Approximate values from a learned model for materials that may not exist (not simulated directly).

With ML-r2SCAN shifted to the HSE06 gap + spin-orbit coupling, we obtain for BaPbSiS₄ (No. 11) a 589 nm refractive index of 2.61.
With ML-r2SCAN shifted to the HSE06 gap, we obtain for NaLiHfSe₃ (No. 11) a 589 nm refractive index of 2.94.